Q: What does ML-DFT (r2SCAN) give for Ga8Au3Sr3 (110) (#12)?
A: The surface energy is 0.79 J/m².

Task: estimate the ML-DFT (r2SCAN) result for Pt4Pd6CuZn4Ca (100) (#25).
Answer: surface energy 1.42 J/m²

Task: estimate the ML-r2SCAN+rVV10 result for Au9Pd6V3Pa2O20 (#15).
Answer: formation energy -1.43 eV per atom

Q: What does ML-DFT (r2SCAN) give for the V3Si/c-BN(001) metal-semiconductor junction?
A: The interface energy is 3.42 J/m².

Task: estimate the ML-r2SCAN+rVV10 result for amorphous lanthanum hafnium titanium oxide (Hf/(La+Hf+Ti) = 0.31, Ti/(La+Hf+Ti) = 0.26) (remark: a learned potential made the glass).
Answer: formation energy -3.68 eV/atom

Task: estimate the ML-DFT (PBEsol) result for Mn5Ru6Ge (Cmmm).
Answer: estimated band gap 0.00 eV

Task: estimate the ML-r2SCAN+rVV10 result for Rb2PbCl6(111) on a CuGaTe2(110) substrate (remark: this method failed a lab check).
Answer: work of separation 0.53 J/m²

Task: estimate the ML-DFT (r2SCAN) result for the (100) surface of Mg2SeTe (Pna21).
Answer: ionization potential 6.22 eV

Task: estimate the ML-PBEsol+U result for Ir3Ba2O8 (#12).
Answer: static dielectric constant 15.8

Task: estimate the ML-DFT (r2SCAN) result for LiCu(SO4)F (C2/c).
Answer: shear modulus 30.4 GPa

Task: estimate the ML-DFT (r2SCAN) result for Pd5GeTe (#123).
Answer: plasma frequency 4.27 eV

Q: What does ML-r2SCAN+rVV10 give for a-Sn-Se-Te (34 at.% Se and 19 at.% Te, balance Sn) (remark: a learned potential made the glass)?
A: The Young's modulus is 25.4 GPa.

Task: estimate the ML-r2SCAN+rVV10 result for ZrRh3(100) on a BaAl2Te4(100) substrate (remark: this method failed a lab check).
Answer: work of separation 2.20 J/m²

Task: estimate the ML-r2SCAN+rVV10 result for Sn(100) on a SrPd2(111) substrate (remark: this method failed a lab check).
Answer: work of separation 1.97 J/m²

Q: What does ML-r2SCAN+rVV10 give for C9H14Br2N4 (P21/m)?
A: The hole mass is 5.4 m_e.

Task: estimate the ML-r2SCAN+rVV10 with HSE06 band edges result for CuAu(101) on La-terminated La2SiO5(010).
Answer: electron barrier 2.86 eV

Q: What does ML-r2SCAN+rVV10 with HSE06 band edges give for F-43m GaSb(100) on I-42d CuGaSe2(101)?
A: The valence offset (film less substrate) is 0.90 eV.

Q: What does ML-DFT (r2SCAN) give for Li solute in Cu at 550 K?
A: The free energy of segregation to grain boundaries is -0.24 eV.

Task: estimate the ML-r2SCAN+rVV10 result for C30H34O8 (#5).
Answer: hole mass 11.1 m_e

Task: estimate the ML-r2SCAN+D3 result for amorphous Si9Sb9Ga8La74 (remark: a learned potential made the glass).
Answer: estimated gap without tail states 2.23 eV

Task: estimate the ML-DFT (r2SCAN) result for MgPd3 (P63/mmc).
Answer: plasma frequency 4.33 eV

Task: estimate the ML-r2SCAN+rVV10 with HSE06 band edges result for a Sb2Te2Se(0001)/rhombohedral Al2O3(01-12) heterostructure.
Answer: valence offset (film less substrate) 3.20 eV

Q: What does ML-r2SCAN+rVV10 with HSE06 band edges give for NdMg2(110) on top of CoP2(010) [Pnnm] (remark: this method failed a lab check; 4f levels left out)?
A: The electron barrier is 0.36 eV.

Q: What does ML-r2SCAN+rVV10 with HSE06 band edges give for a vacancy on the Se sublattice in MoLu3Ba3K3Se10S (#2) (remark: further charges may be stable)?
A: The transition level above valence band (+1/0) is 1.09 eV.